Learned estimates of DFT results for possibly hypothetical materials:

| crystal | symmetry | system | method | result |
|---|---|---|---|---|
| MnCu₅(001) surface | No. 12 | - | ML-RPBE | ΔE_H (RPBE) 0.0 eV |
| Ti₃Pb(111) surface | No. 221 | - | an ML model of the study of adsorption in HSE06+D4 (starting from r2SCAN's structures) | E_ads of OH (HSE06+D4) -2.6 eV |
| Au2BiAs3 | R-3 | (10-11) surface | ML-RPBE | ΔE_H (RPBE) 0.2 eV |
| W₃BeB₃(131) surface | No. 63 | - | ML-RPBE | ΔE_C (RPBE) 1.6 eV |
| MgPd₂Au₃(101̄1) surface | No. 191 | - | ML-RPBE | ΔE_O (RPBE) 1.1 eV |
| LaCoIn₂(130) surface | No. 63 | - | ML-RPBE | ΔE_Cl (RPBE) -1.8 eV |
| KInAs₂O₇(011̄) surface | No. 2 | - | an ML model of the study of adsorption in HSE06+D4 (starting from r2SCAN's structures) | O adsorption energy (HSE06+D4) 3.7 eV |
| Ti4O3N | Pm-3m | (100) surface | ML-r2SCAN | adsorption energy of CO calculated with the r²SCAN functional -1.9 eV |
| Ti₂BePtC₂(110) surface | No. 25 | - | ML-RPBE | ΔE_H (RPBE) -0.7 eV |
| CZn₃(110) surface | No. 225 | - | ML-r2SCAN | hydrogen adsorption energy calculated with the r²SCAN functional -0.4 eV |
| GdPt₂Si(210) surface | No. 62 | - | an ML model of the study of adsorption in HSE06 (starting from r2SCAN's structures) | OH adsorption energy (HSE06) -1.4 eV |
| bismuth oxyselenide(001) surface | No. 139 | - | an ML model of the study of adsorption in HSE06 (starting from r2SCAN's structures) | HSE06-calculated sulfur adsorption energy ΔE_S 0.7 eV |
| Zr₂B(100) surface | No. 140 | - | ML-r2SCAN | fluorine adsorption energy calculated with the r²SCAN functional -3.0 eV |
| Sc₅Pt₄In(221) surface | No. 123 | - | ML-RPBE | ΔE_O (RPBE) -2.2 eV |
| LaYMg₅Ag₅(112̄0) surface | No. 160 | - | ML-r2SCAN | hydrogen adsorption energy calculated with the r²SCAN functional -0.8 eV |
| Ti3Zr5N8 | R-3m | (01-12) surface | ML-r2SCAN | fluorine adsorption energy calculated with the r²SCAN functional -2.5 eV |
| Mn₃Ni₁₂Sb(001) surface | No. 11 | - | ML-RPBE | ΔE_O (RPBE) 0.4 eV |
| Nb5N2 | C2221 | (150) surface | ML-r2SCAN | adsorption energy of H₂O calculated with the r²SCAN functional -1.2 eV |
| Hf₄Ti₃AgN₅(110) surface | No. 217 | - | an ML model of the study of adsorption in HSE06 (starting from r2SCAN's structures) | HSE06-calculated sulfur adsorption energy ΔE_S -3.5 eV |
| Rh₅TcSi₁₂(001) surface | No. 65 | - | ML-RPBE | ΔE_N (RPBE) 0.1 eV |
| CaMnRuAs₂(001) surface | No. 119 | - | ML-RPBE | ΔE_C (RPBE) 3.6 eV |
| TaMnGe | P-62m | (11-21) surface | ML-r2SCAN | hydrogen adsorption energy calculated with the r²SCAN functional -1.1 eV |
| LaGaGeH(112̄0) surface | No. 156 | - | ML-r2SCAN | nitrogen adsorption energy calculated with the r²SCAN functional -0.4 eV |
| GdCu₂ScS₄(100) surface | No. 10 | - | ML-RPBE | ΔE_N (RPBE) 1.9 eV |